Surrogate-model predictions

* hexagonal tantalum nitride TaN in P-6m2, vacancy-assisted diffusion of substitutional Au on N sites, WC-type: ML-predicted r²SCAN migration barrier 4.9 eV
* Si2N2O in #36, migration of the Co interstitial, orthorhombic, +2 charge state: ML-estimated HSE migration barrier 0.47 eV
* CdTe in F-43m, Cr migration by the interstitial mechanism, zinc-blende, charge +3: ML-r²SCAN migration barrier 0.98 eV
* YF3 in #62, migration of the Sb interstitial, orthorhombic, +1 charge state: ML-r²SCAN migration barrier 0.91 eV